Surrogate-model predictions

We ran ML-r2SCAN+rVV10 on the Co (0001)/rock salt-type TaC (001) interface (remark: this method has passed no lab check, and failed one on pairs that react) and found that its W<sub>sep</sub> is 3.17 J/m^2.
When the tetragonal NbTe<sub>4</sub> (111)/rhombohedral NaBiO<sub>3</sub> (0001) interface is calculated with ML-r2SCAN+rVV10 (remark: this method failed a lab check: work of separation), the W<sub>sep</sub> is 0.31 J/m^2.
We ran ML-r2SCAN+rVV10 on the hexagonal ZrNi<sub>3</sub> (10-11)/γ′-Cu<sub>3</sub>Al (001) interface and found that its W<sub>sep</sub> is 4.06 J/m^2.
We ran ML-r2SCAN+rVV10 on the bcc Ta (110)/cubic TiRu (100) interface and found that its W<sub>sep</sub> is 5.24 J/m^2.
We ran ML-r2SCAN+rVV10 on the Bi (0001)/Si-ended caesium chloride-type RuSi (111) interface (remark: this method has passed no lab check, and failed one on pairs that react) and found that its W<sub>sep</sub> is 0.87 J/m^2.
We ran ML-r2SCAN+rVV10 on the hexagonal Sm (0001)/orthorhombic Sr<sub>3</sub>As<sub>4</sub> (010) interface (remark: this method failed a lab check: work of separation) and found that its W<sub>sep</sub> is 1.53 J/m^2.
We ran ML-r2SCAN+rVV10 on Pm-3m ErMg(110) on I-42d AgGaTe2(110) (remark: this method failed a lab check: work of separation) and found that its W<sub>sep</sub> is 1.87 J/m^2.
We ran ML-r2SCAN+rVV10 on the cubic CoSi<sub>2</sub> (111)/orthorhombic ScGe (111) interface and found that its W<sub>sep</sub> is 2.37 J/m^2.
We ran ML-r2SCAN+rVV10 on the CsCl-type PrHg (111)/rock-salt NdSb (100) interface and found that its W<sub>sep</sub> is 1.44 J/m^2.
We ran ML-r2SCAN+rVV10 on Fm-3m Ir(111) on P4mm BaTiO3(100) (remark: this method failed a lab check: work of separation) and found that its W<sub>sep</sub> is 1.64 J/m^2.
We ran ML-r2SCAN+rVV10 on the MAX-phase Zr<sub>2</sub>InN (0001)/delafossite PtCoO<sub>2</sub> (0001) interface and found that its W<sub>sep</sub> is 7.17 J/m^2.
When P213 RuSi(110) on Pm-3m LaAlO3(110) is calculated with ML-r2SCAN+rVV10, the W<sub>sep</sub> is 1.53 J/m^2.
When the orthorhombic HfSi (110)/tetragonal Si<sub>3</sub>Ge (112) [diamond structure (110)] interface is calculated with ML-r2SCAN+rVV10 (remark: this method failed a lab check: work of separation), the W<sub>sep</sub> is 2.58 J/m^2.
We ran ML-r2SCAN+rVV10 on Pm-3m ScPt(111) on P63/mmc Pm(0001) and found that its W<sub>sep</sub> is 2.79 J/m^2.
We ran ML-r2SCAN+rVV10 on the monoclinic Pt<sub>5</sub>Se<sub>4</sub> (001)/cubic Cu<sub>3</sub>TaSe<sub>4</sub> (110) interface (remark: this method failed a lab check: work of separation) and found that its W<sub>sep</sub> is 0.72 J/m^2.
When Im-3m W(111) on P63/mmc Zn(0001) is calculated with ML-r2SCAN+rVV10, the W<sub>sep</sub> is 3.38 J/m^2.
When Fddd TiSi2(010) on R-3m Ge4As2Te7(0001) is calculated with ML-r2SCAN+rVV10 (remark: this method failed a lab check: work of separation), the W<sub>sep</sub> is 0.96 J/m^2.
We ran ML-r2SCAN+rVV10 on the cubic RbAu (110)/orthorhombic LaGaO<sub>3</sub> (100) interface and found that its W<sub>sep</sub> is 0.66 J/m^2.
We ran ML-r2SCAN+rVV10 on P63/mmc Sm(0001) on I41/amd NbBO4(100) (remark: this method failed a lab check: work of separation) and found that its W<sub>sep</sub> is 3.05 J/m^2.
When the cubic LaH<sub>2</sub> (111)/tetragonal CuInSe<sub>2</sub> (101) interface is calculated with ML-r2SCAN+rVV10 (remark: this method failed a lab check: work of separation), the W<sub>sep</sub> is 1.75 J/m^2.
When the cubic SrTiO<sub>3</sub> (100)/cubic ScAuSn (110) interface is calculated with ML-r2SCAN+rVV10, the W<sub>sep</sub> is 1.61 J/m^2.
When the rhombohedral AgScO<sub>2</sub> (11-20)/trigonal SiO<sub>2</sub> (10-10) interface is calculated with ML-r2SCAN+rVV10, the W<sub>sep</sub> is 2.39 J/m^2.
When I4/mmm TiH2(101) on R-3m KNdTe2(10-14) is calculated with ML-r2SCAN+rVV10 (remark: this method failed a lab check: work of separation), the W<sub>sep</sub> is 0.65 J/m^2.
When the Al<sub>3</sub>Sc (111)/antifluorite-type Na<sub>2</sub>O (110) interface is calculated with ML-r2SCAN+rVV10 (remark: this method failed a lab check: a work of adhesion's change between two substrates), the W<sub>sep</sub> is 1.33 J/m^2.
We ran ML-r2SCAN+rVV10 on the hexagonal ScB<sub>2</sub> (11-20)/CaCu5-type ThIr<sub>5</sub> (10-10) interface and found that its W<sub>sep</sub> is 5.41 J/m^2.
We ran ML-r2SCAN+rVV10 on the cubic Co<sub>2</sub>MnSi (111)/bcc Ta (110) interface and found that its W<sub>sep</sub> is 4.86 J/m^2.
We ran ML-r2SCAN+rVV10 on the MoSi2-type TaNi<sub>2</sub> (110)/rhombohedral CdCl<sub>2</sub> (0001) interface (remark: this method failed a lab check: work of separation) and found that its W<sub>sep</sub> is 0.37 J/m^2.
When the hexagonal Zn (0001)/cubic HfRu (100) interface is calculated with ML-r2SCAN+rVV10, the W<sub>sep</sub> is 3.66 J/m^2.
When the tetragonal CuInS<sub>2</sub> (110)/rhombohedral RbSmO<sub>2</sub> (10-14) interface is calculated with ML-r2SCAN+rVV10, the W<sub>sep</sub> is 0.8 J/m^2.
When Pnma Pt2Ge3(100) on Fd-3m Ge(111) is calculated with ML-r2SCAN+rVV10 (remark: this method failed a lab check: work of separation), the W<sub>sep</sub> is 2.11 J/m^2.
We ran ML-r2SCAN+rVV10 on the marcasite-type CuSe<sub>2</sub> (010)/hexagonal Re (0001) interface and found that its W<sub>sep</sub> is 2.43 J/m^2.
We ran ML-r2SCAN+rVV10 on the tetragonal TaAs (001)/kesterite Cu<sub>2</sub>ZnSnS<sub>4</sub> (001) interface (remark: this method failed a lab check: work of separation) and found that its W<sub>sep</sub> is 3.25 J/m^2.